# Learned estimates of DFT results for known or invented materials (not calculations)

crystal, space group, system, functional, remark, result
MgMnZn₂MoS₇, "I-42m, No. 121", -, ML-r2SCAN meta-GGA, -, E_f -0.9 eV atom⁻¹
amorphous Bi₇S₃₈Sb₁₇Se₃₈, -, -, ML-r2SCAN with HSE06's shift, a learned potential made the glass; this method failed a lab check, predicted Tauc gap 1.4 eV
Cs2Y2Te3Se, P3m1, (11-20) surface, ML-r2SCAN+rVV10, -, valence band maximum below the vacuum level 4.3 eV
VRh on top of CdS(000-1), -, -, ML-r2SCAN with HSE06 band edges, this method failed a lab check, Schottky barrier height for electrons 0.4 eV